| crystal | symmetry | system | theory | remark | result |
|---|---|---|---|---|---|
| rubidium hexachloroplatinate | Fm-3m | hydrogen in an interstitial position, in the growth limit that most favours this defect | ML-r2SCAN+rVV10 with HSE06 band edges | further charges may be stable | formation energy with Fermi level in mid gap 1.06 eV |
| MgPd2RhF12 | Ama2 | oxygen-for-fluorine substitution, in the growth limit that most favours this defect | ML-r2SCAN with HSE06 band edges | further charges may be stable | formation energy with Fermi level in mid gap 1.28 eV |
| ZrGe2O6 | C2/c | aluminum-for-zirconium substitution, in the growth limit that most favours this defect | ML-r2SCAN with HSE06 band edges | further charges may be stable | formation energy with Fermi level in mid gap 0.76 eV |
| Sr2PaRe4RhO20 | I4/m | rhodium-on-strontium antisite, in the growth limit that most favours this defect | ML-r2SCAN with HSE06 band edges | further charges may be stable | formation energy with Fermi level in mid gap 2.46 eV |
| AlTi4Ge2AsO16 | Pmma | interstitial O, in the growth that favours it most | ML-r2SCAN with HSE06 band edges | further charges may be stable | formation energy with Fermi level in mid gap 3.60 eV |
| Pb5Zr4TiO15 | Cm | As on Zr's site, in the growth that favours it most | ML-r2SCAN with HSE06 band edges | further charges may be stable | formation energy with Fermi level in mid gap 0.44 eV |
| CdSc2O4 | Fd-3m | hydrogen in an interstitial position | an ML model of the study of a defect (r2SCAN, against HSE06's band edges) | further charges may be stable | defect's formation energy in mid-gap, under the growth that favours it 0.74 eV |
| Ca3CuO4 | Pmmm | oxygen monovacancy, in the growth limit that most favours this defect | ML-r2SCAN with HSE06 band edges | further charges may be stable | formation energy with Fermi level in mid gap 1.66 eV |